Rough figures, taken from calculations and perturbed at random

Q: What does approximate HSE06 give for B on C's site next to interstitial C in diamond (C)?
A: The binding energy (positive if they attract) (between neutral defects) is 2.09 eV.